Estimates from a network trained on simulations for possibly hypothetical materials:

Calculations on rhombohedral Ni2Be3B in R-3m with ML-r²SCAN yield a S-wave velocity VS of 4.7 km s⁻¹.
With ML-r²SCAN, we obtain for orthorhombic Nb2NiIr in Pmm2 a S-wave velocity VS of 2.4 km s⁻¹.
Calculations on Sc2Rh4ZnSi in R-3m with ML-r²SCAN yield a S-wave velocity VS of 3.1 km s⁻¹.
Calculations on hexagonal CrPt7 in P-6m2 with ML-r²SCAN yield a S-wave velocity VS of 1.7 km s⁻¹.
Calculations on monoclinic AlHfAsO6 in P21/c with ML-r2SCAN+U yield a S-wave velocity VS of 4.3 km s⁻¹.
Calculations on triclinic CaFe2(AsSe4)2(SeH) in P-1 with ML-r2SCAN+U yield a S-wave velocity VS of 1.5 km s⁻¹.
Calculations on orthorhombic La6Si2Sb in Immm with ML-r²SCAN yield a S-wave velocity VS of 1.9 km s⁻¹.
With ML-r²SCAN, we obtain for rhombohedral La8Ir4Zn in R-3m a S-wave velocity VS of 1.4 km s⁻¹.